Surrogate-model predictions

## monoclinic HfO2 in P21/c, nearest-neighbor pair of an yttrium atom occupying a hafnium site and arsenic substituting for oxygen
ML-HSE06 results
binding energy (positive if they attract) (As_O(+1) + Y_Hf(-1) → As_O–Y_Hf(0)): 0.47 eV